Surrogate-model predictions

| crystal | symmetry | case | functional | remark | result |
|---|---|---|---|---|---|
| 4H-SiC | - | Ag on C's site next to interstitial N | ML-estimated HSE06 | shallow levels aren't counted | energy of the +2/+1 transition above the valence band top 0.44 eV |
| monoclinic HfO2 | - | F_O substitutional defect adjacent to a single Be interstitial | surrogate HSE06 | - | binding energy with pair and constituents neutral 0.51 eV |
| bixbyite In2O3 | - | C_O-Se_O pair | ML-predicted HSE06 | - | charge-neutral pair binding energy 0.86 eV |
| hexagonal La2O3 | - | Zn on the La site beside substitutional W on the La sublattice | ML-predicted HSE06 | shallow levels aren't counted | energy of the -2/-3 transition below the conduction band bottom 0.56 eV |
| zinc-blende GaAs | F-43m | vacancy left by a missing Ga atom with W substituting for Ga as its nearest neighbour | surrogate HSE06 | - | binding energy (positive if they attract) (W_Ga(+1) + v_Ga(-2) → W_Ga–v_Ga(-1)) 1.43 eV |
| sphalerite ZnTe | - | Ta in place of one Zn atom next to a vacant Zn site | estimated HSE06 | shallow levels aren't counted | transition level above valence band (-1/-2) 2.23 eV |
| cubic BN | - | N in place of one B atom paired with a missing N atom | ML-estimated HSE06 | - | equilibrium binding energy at the valence band's top -0.96 eV |
| α-Al2O3 | R-3c | silicon at an oxygen site paired with a Sn_Al substitution | ML-estimated HSE06 | shallow levels aren't counted | -1/-3 thermodynamic level (from VBM) 6.89 eV |